Estimates, from a fitted model

# ML-estimated band-gap energy [eV]; ML-estimated Debye temperature [K]; ML-estimated room-temperature thermal conductivity [W/(cm K)]; ML-estimated melting temperature [K]; ML-estimated volume per atom [Å³ per atom]
Na4Tb4Hg4GeO14 3.10 280 0.0132 1332 14.8
NaO8S2Sb 4.60 300 0.0159 755 13.6
CuLuO2 3.67 310 0.067 2133 14.5
AgErS3Sr 2.70 260 0.0123 1576 23
HoFe0.2Cr0.8O3 2.36 510 0.0321 2306 11.1
YB0.96Rh0.04O3 3.99 610 0.064 1970 11.1
Se3Si2 2.47 180 0.0364 819 26
ClO4Sb3 3.12 230 0.0160 890 18.4
Ba6In4Mo2O21Tm2 2.84 400 0.0177 1884 14.5
Na2In2Si0.8Sn0.2S6 [Cc] 3.16 220 0.0123 1053 25
CFNaO3Sr [P-6m2] 6.41 380 0.0208 1347 14.4
Li0.8Ag1.2TeS3 1.96 190 0.0069 722 23
Ba2Bi4H2O9 2.89 210 0.0113 1104 16.4
KO5ReTa 1.52 370 0.0319 1751 13.6
Zr0.98Ti0.02O2 [P21/c] 5.00 600 0.067 2699 11.6
GeS0.31O0.69 1.97 300 0.0229 915 17.6